Machine-learning estimates, not calculations

| Formula | Theory | Work of separation per unit area [J m⁻²] |
|---|---|---|
| Ag(111) on hexagonal NbN(10-10) | ML-r2SCAN+rVV10 | 1.43 |
| P6/mmm TiB2(10-12) on Fm-3m VH2(110) | ML-r2SCAN+rVV10 | 3.91 |
| LiPb(10-11) on Y2C(10-14) | ML-r2SCAN+rVV10 | 2.03 |
| V3Si(110) on Ru(10-11) | ML-r2SCAN+rVV10 | 5.75 |